{"compound": "amorphous Al72Y28 oxynitride with 50% N", "method": "ML-r2SCAN with HSE06's shift", "remark": "a learned potential made the glass; this method failed a lab check", "estimated Tauc-plot optical bandgap [eV]": 4.0}
{"compound": "glassy silicon sodium oxide (Na/(Si+Na) = 0.28)", "method": "ML-r2SCAN with HSE06's shift", "remark": "a learned potential made the glass; this method failed a lab check", "estimated Tauc-plot optical bandgap [eV]": 6.2}
{"compound": "glassy Ge-S-Sb (33 at.% S and 19 at.% Sb, balance Ge)", "method": "ML-r2SCAN with HSE06's shift", "remark": "a learned potential made the glass; this method failed a lab check", "estimated Tauc-plot optical bandgap [eV]": 0.5}
{"compound": "glassy aluminum tellurium oxide (Te/(Al+Te) = 0.42)", "method": "ML-r2SCAN with HSE06's shift", "remark": "a learned potential made the glass; this method failed a lab check", "estimated Tauc-plot optical bandgap [eV]": 4.0}
{"compound": "amorphous Si9Al7Se59Te25", "method": "ML-r2SCAN with HSE06's shift", "remark": "a learned potential made the glass; this method failed a lab check", "estimated Tauc-plot optical bandgap [eV]": 1.0}
{"compound": "glassy silicon titanium phosphorus oxide (Si0.82Ti0.11P0.07O2.035)", "method": "ML-r2SCAN with HSE06's shift", "remark": "a learned potential made the glass; this method failed a lab check", "estimated Tauc-plot optical bandgap [eV]": 5.0}
{"compound": "glassy lanthanum calcium phosphorus oxide (La0.76Ca0.19P0.05O1.455)", "method": "ML-r2SCAN with HSE06's shift", "remark": "a learned potential made the glass; this method failed a lab check", "estimated Tauc-plot optical bandgap [eV]": 4.8}
{"compound": "glassy tantalum boron hafnium oxide (B/(Ta+B+Hf) = 0.24, Hf/(Ta+B+Hf) = 0.2)", "method": "ML-r2SCAN with HSE06's shift", "remark": "a learned potential made the glass; this method failed a lab check", "estimated Tauc-plot optical bandgap [eV]": 4.8}
{"compound": "glassy yttrium lead zirconium oxide (Pb/(Y+Pb+Zr) = 0.2, Zr/(Y+Pb+Zr) = 0.18)", "method": "ML-r2SCAN with HSE06's shift", "remark": "a learned potential made the glass; this method failed a lab check", "estimated Tauc-plot optical bandgap [eV]": 3.6}
{"compound": "glassy Ti-Hf-Si-O (cation ratio Ti:Hf:Si = 55:43:2)", "method": "ML-r2SCAN with HSE06's shift", "remark": "a learned potential made the glass; this method failed a lab check", "estimated Tauc-plot optical bandgap [eV]": 4.2}
{"compound": "amorphous H94La6 oxynitride with 5% N", "method": "ML-r2SCAN with HSE06's shift", "remark": "a learned potential made the glass; this method failed a lab check", "estimated Tauc-plot optical bandgap [eV]": 5.9}
{"compound": "amorphous As23Ge14Se63", "method": "ML-r2SCAN with HSE06's shift", "remark": "a learned potential made the glass; this method failed a lab check", "estimated Tauc-plot optical bandgap [eV]": 1.7}